cubic Sr3B2As4 in Pm-3m
functional: ML-DFT (r2SCAN)
high-frequency dielectric constant ε∞: 7.21

hexagonal KNaMgSnSe4 in P63mc
functional: ML-DFT (r2SCAN)
static dielectric constant ε0: 9.6

triclinic B24H26N8 in P-1
functional: ML-r2SCAN+rVV10
estimated band gap Eg: 3.77 eV

Ca0.5Pb0.5HfO3/KTaO3 on BaSnO3(001)
functional: an ML model of a dielectric-dependent hybrid with spin–orbit coupling
remark: this method failed a lab check
conduction band offset ΔEc (positive if lower in the first layer): -1.73 eV

cubic MgBe3Te4 in P-43m
functional: ML-DFT (r2SCAN)
high-frequency dielectric constant ε∞: 6.42

NaCrSi2O6 in C2/c, (110) surface, from the bulk band edges
functional: ML-hybrid DFT (HSE06)
VBM depth below vacuum: 7.72 eV

monoclinic Sc7VP12(1 1 0) in C2/c
functional: ML-DFT (r2SCAN)
surface energy per unit area: 1.01 J/m^2

interface between tungsten(110) and N-terminated tungsten carbide-structured tantalum nitride (0001)
functional: ML-r2SCAN+rVV10
remark: this method failed a lab check
interfacial cleavage energy: 5.82 J/m^2

cubic Li3BiTe3 in P213
functional: ML-DFT (r2SCAN)
clamped-ion permittivity ε∞ computed with the r2SCAN functional: 9.3

interface between niobium(110) and β-gallia-structured gallium oxide (010)
functional: ML-r2SCAN+rVV10
remark: this method failed a lab check
interfacial cleavage energy: 3.28 J/m^2

orthorhombic Hf2TiO6 in Pbcn
functional: ML-r2SCAN+rVV10
hole effective mass: 3.4 m₀

monoclinic BaF3 in C2/m
functional: ML-r2SCAN+U+rVV10
elastic shear modulus: 23.4 GPa

Si0.03125Ge0.96875/Si0.40625Ge0.59375 on Si(110)
functional: ML-HSE06 with spin–orbit coupling
remark: this method failed a lab check
conduction band offset ΔEc (positive if lower in the first layer): -0.03 eV

orthorhombic NiCdO2 in Pmmn
functional: ML-DFT (r2SCAN)
remark: without LO-TO splitting
highest optical phonon frequency at Γ: 495 1/cm

amorphous Mg64Sb36 oxide
functional: ML-r2SCAN+rVV10
remark: a learned potential made the glass
mass density: 4.61 g cm⁻³

In0.25Al0.625Ga0.125N/In0.0625Al0.625Ga0.3125N on AlN(0001)
functional: ML-HSE06 with spin–orbit coupling
remark: this method failed a lab check
valence band offset ΔEv (positive if lower in the second layer): 0.29 eV